Neural-network predictions for known or invented materials (not calculations):

Calculations on Ca3La2B4Pt3O18 (P21/c) with ML-HSE06 hybrid DFT yield an estimated band gap of 3.33 eV.